Estimates, from a fitted model

# ML-estimated Debye temperature [K]; ML-estimated mean atomic volume [Å³]; ML-estimated thermal conductivity [W/(m K)]; ML-estimated formation enthalpy [eV/atom]
Mo4Al20Sb: 476 16.04 14 -0.22
Sm2Zn10Fe3Sn3Pd6: 269 16.42 13 -0.44
Zr₅Te₄In (P4/m): 252 24.0 4.4 -0.92
Mo₅P₁.₁₄B₁.₈₆: 496 12.39 24 -0.43
Ba₀.₉₂Ni₄Sb₀.₉Sn₁₁.₁: 249 22.3 16 -0.30
Ba₀.₆₈Eu₀.₃₂Ge₃Pt: 248 21.3 12 -0.66
LuTi₆Ge₆: 460 16.64 7.4 -0.73
YbPd₂Sb₂: 184 21.0 16 -0.83
K0.7125Rb0.2375Ni1.86Se2: 194 21.3 2.7 -0.63
CuCo₂Sn₂: 339 15.54 25 -0.08
DyHfP: 288 20.8 13 -1.20
TaB₁₂: 861 7.54 46 -0.16
YCoIr2: 214 16.42 12 -0.49
Ni₄SiZr: 441 12.54 12 -0.60
La₂CrO₂: 312 17.93 4.4 -2.48
Hf₄W₂O (Fd3̄m): 249 17.41 5.4 -0.84
Ga1.21N0.2I1.8: 126 35.3 1.0 -0.58
HfCuIn₅: 200 21.7 28 -0.19
CrSnTe₃: 181 28.8 1.2 -0.31
Ni₂GeC: 425 10.89 34 -0.07
CeNb2Cr: 211 19.64 12 0.03
La₂Mn: 153 29.7 2.2 -0.03
Sr₀.₄Lu₀.₆Al₂: 337 21.2 22 -0.41
HfAg₂In: 210 18.73 34 -0.20